# ML estimates for materials that may not exist (not first-principles results)

compound & space group & system & theory & remark & result \\
\hline
Ba1 O7 Te2 Zn1 & #40 & neutral oxygen vacancy, O-rich & ML-r2SCAN & - & formation energy 2.04 eV \\
ZrTiBi$_{2}$O$_{7}$ & I4mm & (100) slab & ML-r2SCAN & - & ionization energy 6.12 eV \\
MgTe/CdSe0.1875Te0.8125 on CdTe(001) & - & - & ML-HSE06 + spin-orbit coupling & this method failed a lab check & electron barrier from the first layer into the second -1.24 eV \\
Rh$_{2}$Al & Fddd & (010) slab & ML-r2SCAN & - & work function 4.74 eV \\
orthorhombic NaAlF$_{4}$(010) with a hexagonal Mn$_{5}$Ge$_{3}$(0001) overlayer & - & - & ML-r2SCAN+rVV10 & this method failed a lab check & work of separation 0.45 J/m² \\
amorphous Ge37Se41Al22 & - & - & ML-r2SCAN & a learned potential made the glass & static dielectric constant 15.9 \\
amorphous Si48Mg43Ta9 oxide & - & - & ML-r2SCAN & a learned potential made the glass & estimated gap with tail states 4.21 eV \\
Y$_{3}$Sn$_{6}$N$_{11}$ & P4bm & - & ML-r2SCAN+rVV10 & - & formation energy -0.49 eV per atom \\